Crystal & Symmetry & Functional & Result \\
\hline
Mg1 Pa3 Zn4 & P4/nmm & ML-r2SCAN & modulus of rigidity (G) 38.7 GPa \\
Mg1 Ni1 Sc1(001) slab & Pmma & ML-r2SCAN & H adsorption energy (r2SCAN) -0.55 eV \\